Surrogate-model predictions

## 4H-SiC, Al at a site normally held by Si next to Sb substituting for C
ML-HSE06 results
remark: shallow levels aren't counted
transition level above valence band (+2/+1): 0.18 eV

## monoclinic HfO2, N on the O site paired with P substituting for O
ML-estimated HSE06 results
remark: shallow levels aren't counted
transition level above valence band (+2/0): 2.97 eV

## α-Al2O3, Mo_Al substitution paired with a Co_i interstitial
surrogate HSE06 results
remark: shallow levels aren't counted
E(+2/+1) − E_VBM: 3.77 eV

## α-quartz SiO2 (P3221), fluorine at an oxygen site next to a nitrogen interstitial
ML-predicted HSE06 results
remark: shallow levels aren't counted
transition level above valence band (+3/+2): 0.09 eV